Estimated by a model fitted to DFT

Formula	Space group	System	Method	Migration barrier [eV]
fluorite-type CaF<sub>2</sub>	-	interstitial potassium (K<sub>i</sub>) diffusion, 1+ charge state	surrogate DFT-HSE06	1.79
θ-Al<sub>2</sub>O<sub>3</sub>	-	aluminum-vacancy-assisted migration of aluminum-site niobium, 1- charge state	estimated DFT-r2SCAN	2.86
ZnSe	-	interstitial cobalt (Co<sub>i</sub>) diffusion, 2+ charge state	surrogate DFT-r2SCAN	0.42
YOF	R-3m	vanadium migration by the interstitial mechanism, rhombohedral, charge +2	ML-estimated DFT-r2SCAN	1.94
rhombohedral LaAlO<sub>3</sub>	-	interstitial hafnium (Hf<sub>i</sub>) diffusion, 2+ charge state	ML-estimated DFT-r2SCAN	1.63
GaP	-	phosphorus-vacancy-assisted migration of phosphorus-site fluorine, 1+ charge state	ML-estimated DFT-r2SCAN	2.62
MoS2	P63/mmc	Sb migration by the interstitial mechanism, bulk 2H, charge -1	ML-predicted DFT-r2SCAN	1.03
3C-SiC	-	interstitial chromium (Cr<sub>i</sub>) diffusion, 2+ charge state	surrogate DFT-r2SCAN	3.18
GaAs	-	interstitial yttrium (Y<sub>i</sub>) diffusion, 3+ charge state	ML-estimated DFT-r2SCAN	1.55
orthorhombic YF<sub>3</sub>	-	interstitial cobalt (Co<sub>i</sub>) diffusion, 1+ charge state	ML-predicted DFT-r2SCAN	1.27
GaSb	-	interstitial silicon (Si<sub>i</sub>) diffusion, neutral charge state	ML-predicted DFT-r2SCAN	0.6
Ga2O3	C2/m	Y migration by the interstitial mechanism, β-phase, charge +3	ML-estimated DFT-r2SCAN	1.11